Machine-learning estimates, not calculations

At the ML-r2SCAN+rVV10 level, Cmcm YSi(111) on Pm-3m ScPd3(100) shows a work of separation of 3.3 J/m². At the ML-r2SCAN+rVV10 level, TiN(001) on TaSi2(11−21) (C40 structure) (remark: this method has passed no lab check, and failed one on pairs that react) shows a work of separation of 2.4 J/m². According to ML-r2SCAN+rVV10, a film of cubic V$_{3}$Ge (100) on hexagonal Pt$_{2}$Ge (10-11) has a work of separation of 4.4 J/m². At the ML-r2SCAN+rVV10 level, a film of MAX-phase Ti$_{2}$GaN (0001) on L12 VRh$_{3}$ (111) shows a work of separation of 5.4 J/m². At the ML-r2SCAN+rVV10 level, a film of monoclinic Ni$_{3}$Sn$_{4}$ (100) on orthorhombic AlInN$_{2}$ (100) [wurtzite (11-20)] (remark: this method failed a lab check: work of separation) shows a work of separation of 2.3 J/m². According to ML-r2SCAN+rVV10, P63/mmc V2GaC(0001) on P63/mmc Ti3Al(0001) has a work of separation of 5.3 J/m². At the ML-r2SCAN+rVV10 level, a film of δ-Ni$_{2}$Si (101) on orthorhombic PdGe (111) shows a work of separation of 2.8 J/m². According to ML-r2SCAN+rVV10, a film of trigonal Hf$_{2}$N$_{2}$S (0001) on tetragonal BaZrN$_{2}$ (001) has a work of separation of 0.8 J/m². According to ML-r2SCAN+rVV10, a film of hexagonal Ti (0001) on zircon-type YVO$_{4}$ (110) (remark: this method failed a lab check: work of separation) has a work of separation of 2.7 J/m². According to ML-r2SCAN+rVV10, a film of hexagonal NbB$_{2}$ (0001) on rhombohedral LaAlO$_{3}$ (11-20) (remark: this method failed a lab check: work of separation) has a work of separation of 2 J/m². At the ML-r2SCAN+rVV10 level, a film of rock-salt ErAs (100) on rock-salt NdN (100) (remark: this method failed a lab check: work of separation) shows a work of separation of 1.1 J/m². According to ML-r2SCAN+rVV10, a film of rock-salt NdTe (100) on hexagonal LaBr$_{3}$ (11-20) (remark: this method failed a lab check: work of separation) has a work of separation of 0.5 J/m². At the ML-r2SCAN+rVV10 level, Fd-3m LuIr2(111) on P6/mmm SrPd5(11-21) shows a work of separation of 3.6 J/m². At the ML-r2SCAN+rVV10 level, a film of TaN (10-11) (P-6m2) on L12 HfIr$_{3}$ (100) shows a work of separation of 5.4 J/m². According to ML-r2SCAN+rVV10, a film of MAX-phase Ti$_{2}$AlN (0001) on orthorhombic CoB (001) has a work of separation of 6.4 J/m². According to ML-r2SCAN+rVV10, a film of hexagonal Mo$_{2}$GaC (0001) on chalcopyrite CaGeN$_{2}$ (101) (remark: this method failed a lab check: work of separation) has a work of separation of 2.8 J/m².